compound, functional, remark, electron barrier [eV]
MoSe2 monolayer covered by a-Ca0.7Nb0.3O1.45, ML-r2SCAN with hybrid band edges, a learned potential made the glass; this method failed a lab check, 2.60